Compound  Space group  Method  Shear modulus [GPa]
tetragonal PbPr2Se4  I-42d, #122  ML-r2SCAN+rVV10  30.4